Machine-learning estimates, not calculations

{"formula": "w-aluminum nitride", "case": "boron–lutetium complex (B_Al–Lu_Al)", "xc": "ML-estimated HSE", "remark": "shallow levels aren't counted", "(+/0) CTL below the CBM [eV]": 4.76}